At the ML-r2SCAN+rVV10 level, trigonal HfSe2 (0001) grown on cubic PbTe (100) (remark: this method failed a lab check) shows a work of separation of 0.3 J/m².
According to ML-r2SCAN+rVV10, P4mm PbTiO3(100) on P63/mmc Ta2AlC(0001) (remark: this method failed a lab check) has a work of separation of 3.0 J/m².
At the ML-r2SCAN+rVV10 level, cubic CaF2 (110) grown on orthorhombic PdS2 (001) (remark: this method failed a lab check) shows a work of separation of 0.4 J/m².
According to ML-r2SCAN+rVV10, Fm-3m K2Te(110) on P-3m1 Sb2Te(0001) (remark: this method failed a lab check) has a work of separation of 0.3 J/m².
At the ML-r2SCAN+rVV10 level, monoclinic Ta2O5 (110) grown on rhombohedral RbLuO2 (0001) (remark: this method failed a lab check) shows a work of separation of 0.4 J/m².
According to ML-r2SCAN+rVV10, orthorhombic ZrSi2 (010) grown on rhombohedral CdCl2 (0001) (remark: this method failed a lab check) has a work of separation of 0.8 J/m².
At the ML-r2SCAN+rVV10 level, P2/c NiWO4(120) on Fddd Sc2Te3(001) (remark: this method failed a lab check) shows a work of separation of 0.7 J/m².
At the ML-r2SCAN+rVV10 level, Pm-3n Mo3Ga(110) on P42/mnm SnO2(100) (remark: this method failed a lab check) shows a work of separation of 3.5 J/m².
According to ML-r2SCAN+rVV10, hexagonal Pt2B (0001) grown on rhombohedral CdCN2 (01-12) (remark: this method failed a lab check) has a work of separation of 1.2 J/m².
At the ML-r2SCAN+rVV10 level, hexagonal Ru (0001) grown on hexagonal Ti3SiC2 (0001) (remark: this method failed a lab check) shows a work of separation of 5.7 J/m².
According to ML-r2SCAN+rVV10, orthorhombic RuSb2 (110) grown on hexagonal GaN (11-20) (remark: this method failed a lab check) has a work of separation of 1.1 J/m².
At the ML-r2SCAN+rVV10 level, Pm-3n V3Sb(110) on Fm-3m Cu(111) (remark: this method failed a lab check) shows a work of separation of 4.1 J/m².
According to ML-r2SCAN+rVV10, hexagonal WN (10-10) grown on cubic ZnS (110) (remark: this method failed a lab check) has a work of separation of 0.4 J/m².
At the ML-r2SCAN+rVV10 level, hexagonal Mo2GaC (0001) grown on monoclinic Pt3Si (11-1), fit 3 (remark: this method failed a lab check) shows a work of separation of 4.8 J/m².
According to ML-r2SCAN+rVV10, cubic YZn (111) grown on tetragonal Ba2OTe (001) (remark: this method failed a lab check) has a work of separation of 0.8 J/m².
According to ML-r2SCAN+rVV10, rhombohedral ZnPtF6 (01-12) grown on monoclinic Nb2O5 (100) (remark: this method failed a lab check) has a work of separation of 0.8 J/m².
According to ML-r2SCAN+rVV10, cubic AlP (110) grown on monoclinic Nb2Se3 (10-1) (remark: this method failed a lab check) has a work of separation of 0.5 J/m².
According to ML-r2SCAN+rVV10, cubic Ge (100) grown on cubic Co (111), fit 3 (remark: this method failed a lab check) has a work of separation of 2.8 J/m².
At the ML-r2SCAN+rVV10 level, rhombohedral Bi4Se3 (0001) grown on cubic BeS (100) (remark: this method failed a lab check) shows a work of separation of 0.4 J/m².
At the ML-r2SCAN+rVV10 level, SiO2 (001) (I-42d) grown on orthorhombic Sb2Se3 (100) (remark: this method failed a lab check) shows a work of separation of 0.8 J/m².
At the ML-r2SCAN+rVV10 level, orthorhombic NdRhO3 (001) grown on tetragonal Bi2O2Se (103) (remark: this method failed a lab check) shows a work of separation of 1.6 J/m².
At the ML-r2SCAN+rVV10 level, cubic Rh2P (100) grown on cubic Cu3NbSe4 (100) (remark: this method failed a lab check) shows a work of separation of 1.8 J/m².
At the ML-r2SCAN+rVV10 level, monoclinic MoTe2 (001) grown on SrSi2O5 (100) (Pnma) (remark: this method failed a lab check) shows a work of separation of 0.3 J/m².
At the ML-r2SCAN+rVV10 level, rhombohedral GeSb2Te4 (0001) grown on CaTe2 (100) (I4/mcm) (remark: this method failed a lab check) shows a work of separation of 0.3 J/m².
At the ML-r2SCAN+rVV10 level, cubic ZrO2 (111) grown on trigonal La2O2S (0001), fit 2 (remark: this method failed a lab check) shows a work of separation of 1.7 J/m².
According to ML-r2SCAN+rVV10, Fddd Ag2SeO4(011) on Im-3m Fe(100) (remark: this method failed a lab check) has a work of separation of 3.1 J/m².
At the ML-r2SCAN+rVV10 level, tetragonal CuBS2 (110) grown on orthorhombic NiGe (001), fit 2 (remark: this method failed a lab check) shows a work of separation of 0.9 J/m².
According to ML-r2SCAN+rVV10, rhombohedral Sr3P2O8 (01-12) grown on hexagonal WSe2 (0001), fit 2 (remark: this method failed a lab check) has a work of separation of 0.3 J/m².
According to ML-r2SCAN+rVV10, P-3m1 HfS2(0001) on Pnma LaBO3(100) (remark: this method failed a lab check) has a work of separation of 0.4 J/m².
According to ML-r2SCAN+rVV10, cubic CaO (100) grown on cubic GaSb (110) (remark: this method failed a lab check) has a work of separation of 0.4 J/m².
According to ML-r2SCAN+rVV10, cubic CuAu3 (111) grown on tetragonal CuInS2 (101) (remark: this method failed a lab check) has a work of separation of 1.1 J/m².
According to ML-r2SCAN+rVV10, cubic Ag (110) grown on cubic SrF2 (111) (remark: this method failed a lab check) has a work of separation of 0.5 J/m².